{"formula": "HfMn₂O₆", "sg": "No. 14", "xc": "ML-r2SCAN", "estimated energy band gap [eV]": 1.56}